Task: estimate the ML-r²SCAN+rVV10 with HSE06 band edges result for Bi(0001) on YAlO3(001) (orthorhombic perovskite structure).
Answer: n-type barrier height 3.82 eV

Q: What does ML-r²SCAN+rVV10 with HSE06 band edges give for a Pd(111) coating on Sb2O3(100) (valentinite type)?
A: The n-type barrier height is 1.61 eV.

Q: What does ML-r²SCAN+rVV10 with HSE06 band edges give for Au(111) on KBr(110) (rock salt structure)?
A: The n-type barrier height is 3.06 eV.

Task: estimate the ML-r²SCAN+rVV10 with HSE06 band edges result for an AgMg(110) coating on AlF3(10−10) (rhombohedral trifluoride type).
Answer: n-type barrier height 2.34 eV

Task: estimate the ML-r²SCAN+rVV10 with HSE06 band edges result for a Bi(0001) coating on MgTiO3(0001) (ilmenite type).
Answer: n-type barrier height 2.55 eV

Q: What does ML-r²SCAN+rVV10 with HSE06 band edges give for Cu(001) on In2O3(110) (bixbyite structure)?
A: The n-type barrier height is -0.06 eV.

Q: What does ML-r²SCAN+rVV10 with HSE06 band edges give for a Ru(0001) coating on ZnO(10−10) (wurtzite type)?
A: The n-type barrier height is 0.25 eV.

Q: What does ML-r²SCAN+rVV10 with HSE06 band edges give for a Mg(0001) coating on LaScO3(010) (orthorhombic perovskite type)?
A: The n-type barrier height is 1.89 eV.

Q: What does ML-r²SCAN+rVV10 with HSE06 band edges give for a Rh(001) coating on ZnO(11−20) (wurtzite type)?
A: The n-type barrier height is 0.36 eV.

Q: What does ML-r²SCAN+rVV10 with HSE06 band edges give for an Os(0001) coating on SiO2(101) (α-cristobalite structure)?
A: The n-type barrier height is 4.04 eV.

Task: estimate the ML-r²SCAN+rVV10 with HSE06 band edges result for CuPd(110) on SrF2(111) (fluorite structure).
Answer: n-type barrier height 3.90 eV

Q: What does ML-r²SCAN+rVV10 with HSE06 band edges give for an Ir(111) coating on Sr2TiO4(001) (K2NiF4 type)?
A: The n-type barrier height is 1.28 eV.